Machine-learning estimates, not calculations

monoclinic hafnium oxide [P2₁/c, no. 14], Be–O defect pair (Beᵢ–Oᵢ) by ML-predicted hybrid DFT (HSE06) → binding energy Eb (neutral pair from neutral constituents, positive means attraction) 5.38 eV
4H-silicon carbide [P6₃mc, no. 186], Ge–Si defect pair (GeC–SiC) by ML-hybrid DFT (HSE06) → binding energy Eb (Ge_C (q = 0) + Si_C (q = 0) → (Ge_C–Si_C) (q = 0), positive means attraction) -0.14 eV